Surrogate-model predictions for known or invented materials

Al2GeO5 (space group Cmcm), neutral O vacancy, O-rich by ML-r2SCAN -> formation energy 4.81 eV
YLuO3 (space group #62), V_O^0 defect, in the oxygen-rich limit by ML-r2SCAN -> formation energy 6.95 eV
CoNi2Mo (space group #123), V_Mo^0 defect, in the molybdenum-rich limit by ML-r2SCAN -> formation energy 1.26 eV
Al3Cr4B2 (space group #123), V_Al^0 defect, in the aluminum-rich limit by ML-r2SCAN -> formation energy 1.90 eV
Dy2Ge3O9 (space group P-1), neutral O vacancy, O-rich by ML-r2SCAN -> formation energy 3.95 eV
potassium gadolinium molybdate (space group #60), V_K^0 defect, in the potassium-rich limit by ML-r2SCAN -> formation energy 6.12 eV
ZnV2P6O21 (space group #14), Va_O^0 defect, in the oxygen-rich limit by ML-r2SCAN -> formation energy 2.02 eV
RuCuF7 (space group #14), V_Cu^0 defect, in the copper-rich limit by ML-r²SCAN+rVV10 -> formation energy 5.51 eV